Surrogate-model predictions

Compound & Theory & Remark & Ideal work of separation [J m-2] \\
\hline
NdPt$_{2}$(100) [Fd$\bar{3}$m]/CoPt(001) [P4/mmm] interface & estimated r2SCAN+rVV10 & - & 4.05 \\
Ir$_{2}$P(110) [Fm$\bar{3}$m]/TmIn$_{3}$(100) [Pm$\bar{3}$m] interface & estimated r2SCAN+rVV10 & - & 3.06 \\
Ta$_{5}$B$_{6}$(010) [Cmmm]/Ni$_{2}$Si(101) [Pnma] interface & estimated r2SCAN+rVV10 & - & 5.32 \\
MgAg(110) [Pm$\bar{3}$m]/LaMg$_{3}$(111) [Fm$\bar{3}$m] interface & estimated r2SCAN+rVV10 & - & 1.81 \\
P6/mmm YGa2(11-20) on Pnma Pt2Ge3(100) & estimated r2SCAN+rVV10 & - & 2.75 \\
TiIr$_{3}$(110) [Pm$\bar{3}$m]/Ti$_{8}$Se$_{3}$(001) [C2/m] interface & estimated r2SCAN+rVV10 & - & 4.78 \\
BaNbO$_{3}$(100) [Pm$\bar{3}$m]/Pb$_{2}$OClF(010) [Cmme] interface & estimated r2SCAN+rVV10 & this method failed a lab check: work of separation & 0.72 \\
La(0001) [P6$_{3}$/mmc]/PdSi(011) [Pnma] interface & estimated r2SCAN+rVV10 & - & 2.91 \\
Cd(0001) on top of Ta$_{2}$C(0001) & estimated r2SCAN+rVV10 & this method has passed no lab check, and failed one on pairs that react & 2.83 \\
P6/mmm NbB2(0001) on Pbam Bi2Al4O9(100) & estimated r2SCAN+rVV10 & this method failed a lab check: work of separation & 0.63 \\
PtSi(011) [Pnma]/Ge$_{2}$ON$_{2}$(100) [Cmc2$_{1}$] interface & estimated r2SCAN+rVV10 & this method failed a lab check: work of separation & 2.6 \\
Pm-3n Cr3Si(110) on I-42d CuGaS2(110) & estimated r2SCAN+rVV10 & this method failed a lab check: work of separation & 2.96 \\